Output of a DFT surrogate for materials that may not exist (not first-principles results)

With ML-r2SCAN+rVV10 with HSE06 band edges, we obtain for tin tungstate (010)/niobium pentoxide (100), coincidence cell 2 a valence band offset of SnWO₄ with respect to Nb₂O₅ of 2.6 eV.
With ML-r²SCAN, we obtain for La3Pd6Ga2 (space group Im-3m) a ΔH_f of -0.8 eV/atom.